Surrogate-model predictions

[ML-predicted HSE06] silicon, Pd_Si-Si_i pair: binding energy (Fermi level at the conduction band's bottom) = 2.32 eV
[ML-predicted HSE06] wurtzite GaN (space group P63mc), single Cr interstitial paired with Fe on the Ga sublattice at nearest-neighbour distance: binding energy (positive if they attract) (between neutral defects) = 1.55 eV